| Crystal | Space group | Case | Theory | Remark | Result |
|---|---|---|---|---|---|
| monoclinic SiHgPb2Se6S5 | C2/c | - | ML-r2SCAN+rVV10 | - | elastic shear modulus 10.4 GPa |
| amorphous Ge34Al30Se22Ga14 | - | - | ML-HSE06 | a learned potential made the glass | estimated electronic band gap ignoring tail states 2.11 eV |
| Ag4P2S7 | C2/c | - | ML-r2SCAN+rVV10 | - | effective mass of holes 1.72 m₀ |
| monoclinic HfO2 | P2_1/c | Al_Hf center | ML-r²SCAN | further charges may be stable | ε(0/-) − E_v 0.97 eV |
| rhombohedral KPb2LaSnSe4S | R3m | (0001) surface | ML-r²SCAN | - | surface formation energy 0.30 J/m^2 |
| triclinic Nb3VBi4Se4O12 | P-1 | - | ML-r²SCAN | without LO-TO splitting | maximum zone-center phonon frequency (no LO-TO splitting) 846 1/cm |
| 1L arsenene/Cu3Au(111) interface | - | - | ML-r2SCAN+rVV10 with HSE06 band edges | this method failed a lab check | electron injection barrier 0.66 eV |
| β-(Al0.75In0.25)2O3/β-AlGaO3 interface grown on β-Al1.25In0.25Ga0.5O3(001) | - | - | an ML model of a dielectric-dependent hybrid + SOC | this method failed a lab check | barrier height for holes going from β-Al1.5In0.5O3 to β-AlGaO3 -0.09 eV |
| AuCa/amorphous ZrO2 stack | - | - | ML-r²SCAN | a learned potential made the glass | unrelaxed work of separation 2.45 J/m^2 |
| 1L ZrS2/1T-TaS2 interface | - | - | ML-r2SCAN+rVV10 with HSE06 band edges | this method failed a lab check | electron injection barrier 0.35 eV |
| monoclinic HfTaO3N | Cm | - | ML-r²SCAN | - | estimated E_g 3.05 eV |
| trigonal Sr3Ca6Ga4Sb8 | P3m1 | - | ML-r²SCAN | - | elastic shear modulus 26.9 GPa |
| GaAsP (12.5% P)/AlAs interface grown on GaAs0.25Sb0.75(001) | - | - | ML-HSE06 + SOC | this method failed a lab check | barrier height for holes going from GaAs0.875P0.125 to AlAs 0.55 eV |
| amorphous Sc67Si33 | - | - | ML-r²SCAN | a learned potential made the glass | mass density (ρ) 3.14 g/cm^3 |
| triclinic Ru7ZrO16 | P-1 | Zr–Ru antisite pair, charge: 0 | ML-r²SCAN | - | ΔE for site exchange of a nearby atom pair 0.57 eV |
| P-4m2 CdZnTe2(112) [zincblende (110)] on Pnnm InS(101) | - | - | ML-r2SCAN+rVV10 with HSE06 band edges | - | barrier height for holes going from CdZnTe2 to InS 0.53 eV |
| cubic YSe | Fm-3m | (110) surface | ML-GGA-PBEsol | - | WF 2.68 eV |
| orthorhombic Mg2BeTeS2 | Cmc2_1 | vacancy-mediated Mg self-diffusion, ion charge: 2, path: the easiest | ML-HSE06 on a learned potential's paths | - | activation barrier for hopping 0.63 eV |
| amorphous Co64B22P14 | - | - | ML-r²SCAN | a learned potential made the glass | formation energy per atom -0.11 eV per atom |
| monoclinic LaSbO4 | P2_1/c | vacancy-mediated O self-diffusion, ion charge: -2, path: the easiest | ML-r2SCAN on a learned potential's paths | - | activation barrier for hopping 0.66 eV |
| Ac2Te2O7 | Fd-3m | (331) surface | ML-r²SCAN | - | surface formation energy 0.34 J/m^2 |
| amorphous Sb67Se29Te4 | - | - | ML-r2SCAN+rVV10 | a learned potential made the glass | elastic modulus 26.4 GPa |
| monoclinic Ce3Zr3SnGe7 | C2/m | (100) surface | ML-RPBE | - | RPBE E_ad(OH) -1.09 eV |
| ZnNiAl2 | Cmcm | - | ML-r²SCAN | - | bulk modulus K 122 GPa |